Machine-learning estimates, not calculations

rutile GeO2 in P42/mnm, S on O's site next to a vacancy of O; surrogate DFT-HSE06 (remark: shallow levels aren't counted); transition level above valence band (+2/0) 2.76 eV
HfO2 in Pca21, S on O's site next to W on Hf's site; ML-DFT-HSE06 (remark: shallow levels aren't counted); transition level above valence band (-5/-6) 5.9 eV
β-Ga₂O₃ in C2/m, #12, silver–germanium complex (Ag_Ga–Ge_Ga); ML-DFT-HSE06 (remark: shallow levels aren't counted); transition level above valence band (+1/0) 1.15 eV
zinc-blende AsGa, defect pair of a cadmium-on-gallium substitution and vanadium at an interstitial site; ML-DFT-HSE06; binding energy (positive if they attract) (Cd_Ga(-1) + vanadium_i(+2) → Cd_Ga–vanadium_i(+1)) 0.79 eV
rhombohedral AlLaO₃, niobium–zirconium complex (Nb_Al–Zr_La); ML-DFT-HSE06; binding energy (positive if they attract) (Nb_Al(+1) + Zr_La(+1) → Nb_Al–Zr_La(+2)) 0.11 eV
diamond-cubic Ge in Fd3̄m, #227, arsenic–cobalt complex (As_Ge–Co_Ge); ML-estimated DFT-HSE06; binding energy (positive if they attract) (As_Ge(+1) + Co_Ge(-1) → As_Ge–Co_Ge(0)) 0.63 eV
c-Si, gold–titanium complex (Au_Si–Ti_Si); surrogate DFT-HSE06; binding energy (positive if they attract) (Fermi level at mid-gap) 0.65 eV
wurtzite OZn, arsenic–fluorine complex (As_Zn–Fᵢ); surrogate DFT-HSE06; binding energy (positive if they attract) (As_Zn(+3) + F_i(-1) → As_Zn–F_i(+2)) 1.63 eV
4H-CSi, defect pair of a titanium-on-silicon substitution and vanadium at an interstitial site; ML-DFT-HSE06; binding energy (positive if they attract) (Ti_Si(-1) + vanadium_i(0) → Ti_Si–vanadium_i(-1)) 1.41 eV
orthorhombic F₃Y, Feᵢ migration, q=+2; ML-DFT-r2SCAN; migration barrier 1.48 eV
bixbyite In2O3 in Ia-3, I on O's site next to interstitial Ni; ML-DFT-HSE06 (remark: shallow levels aren't counted); transition level above valence band (+3/+2) 1.76 eV
α-quartz SiO2 in P3221, B on Si's site next to Se on O's site; estimated DFT-HSE06; binding energy (positive if they attract) (Fermi level at mid-gap) 0.63 eV
Al2O3 in R-3c, Mg migration by the interstitial mechanism, corundum, charge 0; estimated DFT-r2SCAN; migration barrier 1.82 eV
C in Fd-3m, Sn on C's site next to interstitial Mn; ML-DFT-HSE06 (remark: shallow levels aren't counted); transition level above valence band (+1/0) 3.89 eV
cassiterite (O₂Sn), cadmium–yttrium complex (Cd_Sn–Y_Sn); ML-DFT-HSE06; binding energy (positive if they attract) (Fermi level at mid-gap) -0.05 eV
rutile TiO2 in P42/mnm, Si on O's site next to W on Ti's site; ML-DFT-HSE06; binding energy (positive if they attract) (Si_O(-1) + W_Ti(0) → Si_O–W_Ti(-1)) 0.7 eV
monoclinic O₂Zr in P2₁/c, #14, iron–zinc complex (Fe_Zr–Zn_Zr); ML-predicted DFT-HSE06; binding energy (positive if they attract) (Fe_Zr(+1) + Zn_Zr(+1) → Fe_Zr–Zn_Zr(+2)) 0.26 eV
cubic BN in F4̄3m, Zn incorporated on the B sublattice next to interstitial Cl; ML-DFT-HSE06; binding energy (positive if they attract) (Zn_B(-1) + Cl_i(0) → Zn_B–Cl_i(-1)) 0.74 eV
tungstenite (S₂W) in P6₃/mmc, #194, niobium–titanium complex (Nb_W–Ti_W); surrogate DFT-HSE06; binding energy (positive if they attract) (Fermi level at the conduction band's bottom) -1.2 eV
fluorite-type CaF₂, Geᵢ migration, q=0; estimated DFT-HSE06; migration barrier 0.74 eV
GaP in F-43m, N migration by the vacancy mechanism, zinc-blende, on P's site, paired with a vacancy of P, charge +1; surrogate DFT-r2SCAN; migration barrier 2.76 eV
MoS2 in P63/mmc, Pt migration by the interstitial mechanism, bulk 2H, charge +2; ML-estimated DFT-r2SCAN; migration barrier 1.19 eV
β-N₄Si₃, barium–hafnium complex (Ba_Si–Hf_Si); ML-predicted DFT-HSE06 (remark: shallow levels aren't counted); transition level below conduction band (-1/-2) 3.35 eV
ordered crystalline GaInO₄Zn, Reᵢ migration, q=+2; estimated DFT-HSE06; migration barrier 1.11 eV
zircon-type O₄SiZr, Taᵢ migration, q=+1; estimated DFT-r2SCAN; migration barrier 0.6 eV
HfZrO4 in Pc, P on Zr's site next to a vacancy of Zr, an ordered alloy; estimated DFT-HSE06 (remark: shallow levels aren't counted); transition level below conduction band (+1/0) 4.14 eV
cubic O₃Y₂ in Ia3̄, #206, potassium–scandium complex (K_Y–Sc_Y); ML-DFT-HSE06; binding energy (positive if they attract) (between neutral defects) 0.61 eV
sinoite (N₂OSi₂), iron–potassium complex (Fe_Si–Kᵢ); ML-estimated DFT-HSE06 (remark: shallow levels aren't counted); transition level above valence band (-1/-3) 6.56 eV
HfSiO4 in I41/amd, Re migration by the interstitial mechanism, zircon-type, charge +1; ML-estimated DFT-r2SCAN; migration barrier 1.45 eV
wurtzite GaN, diffusion of gallium-site phosphorus via gallium vacancies, q=-1; ML-predicted DFT-r2SCAN; migration barrier 3.44 eV
wurtzite BeO in P63mc, Na on Be's site next to a vacancy of Be; ML-DFT-HSE06; binding energy (positive if they attract) (Na_Be(0) + v_Be(+1) → Na_Be–v_Be(+1)) 1.96 eV
wurtzite AlN, zirconium–chlorine complex (Zr_Al–Clᵢ); ML-DFT-HSE06; binding energy (positive if they attract) (Zr_Al(0) + Cl_i(-1) → Zr_Al–Cl_i(-1)) 1.06 eV